Surrogate-model predictions

1. hexagonal Tm(0001)/hcp Os(10$\bar{1}$0) stack: ML-estimated r²SCAN+rVV10 work of separation W$_{sep}$ 4.74 J m⁻²
2. trigonal MgBr$_{2}$(0001)/orthorhombic SrGa$_{2}$Te$_{4}$(110) stack: ML-estimated r²SCAN+rVV10 work of separation W$_{sep}$ 0.14 J m⁻²
3. tetragonal Hf$_{5}$Te$_{4}$(110)/orthorhombic BaSiN$_{2}$(010) stack: ML-estimated r²SCAN+rVV10 (remark: this method failed a lab check: work of separation) work of separation W$_{sep}$ 0.38 J m⁻²
4. Cmcm BaZnOS(010) on P43212 Cu2S(101): ML-estimated r²SCAN+rVV10 work of separation W$_{sep}$ 0.55 J m⁻²